Estimates from a network trained on simulations for known or invented materials (not simulated directly):

ML-HSE06, on the structure from r2SCAN predicts that Mg2VO3 (space group P-3m1, #164) has an optical dielectric constant of 3.73.
ML-DFT (r2SCAN) gives LiLaNdSbO6 (space group P-1) an optical dielectric constant of 3.99.
ML-hybrid DFT (HSE06) gives Sn4Zr3TiO12 (space group R3m, #160) an optical dielectric constant of 5.20.
ML-DFT (r2SCAN) gives Tl2HgF4 (space group Cmmm, #65) an optical dielectric constant of 3.35.
ML-DFT (r2SCAN) predicts that Bi7Am8GaO24 (space group P1, #1) has a r2SCAN electronic dielectric constant of 5.97.
ML-hybrid DFT (HSE06) gives CsNiBrO6 (space group P312, #149) an optical dielectric constant of 3.86.
ML-hybrid DFT (HSE06) predicts that AlAsS3 (space group C2/m) has an optical dielectric constant of 5.63.
ML-hybrid DFT (HSE06) gives SrTiF6 (strontium hexafluorotitanate) (space group Fm-3m, #225) an optical dielectric constant of 1.91.
ML-r2SCAN+U+rVV10 and HSE06 predicts that Cs9Mn5V2At15I8 (space group P3m1, #156) has an optical dielectric constant of 3.75.
ML-hybrid DFT (HSE06) predicts that Mn2Cu4SnPbSe4O4 (space group Fmm2, #42) has an optical dielectric constant of 7.87.
ML-DFT (r2SCAN) gives Mg2Zn2Te3I2 (space group I-4m2) a r2SCAN electronic dielectric constant of 5.19.
ML-HSE06, on the structure from r2SCAN predicts that Zn4TiN4 (space group P-1, #2) has a HSE06 electronic dielectric constant of 6.66.